Neural-network predictions for possibly hypothetical materials.

We ran ML-r2SCAN meta-GGA on AlZn8Cu2 in C2/m and found that its formation energy is 0.0 eV/atom. When NaSc2Ta7Bi9 in P4/mmm is calculated with ML-r2SCAN meta-GGA, the formation energy is -0.2 eV/atom. When Pd5Sc6Ge in Cmmm is calculated with ML-r2SCAN meta-GGA, the formation energy is -0.9 eV/atom. We ran ML-r2SCAN meta-GGA on Ga3Co5 in Cmmm and found that its formation energy is -0.1 eV/atom. When Ga5InCa3Sr2 in P-1 is calculated with ML-r2SCAN meta-GGA, the formation energy is -0.5 eV/atom. When GaTi4N2 in Cmcm is calculated with ML-r2SCAN meta-GGA, the formation energy is -1.4 eV/atom. When Hf3Zr2Ti4Au3N3 in P3m1 is calculated with ML-r2SCAN meta-GGA, the formation energy is -1.1 eV/atom. When Ir3Ru2Ni in P21/m is calculated with ML-r2SCAN meta-GGA, the formation energy is 0.0 eV/atom.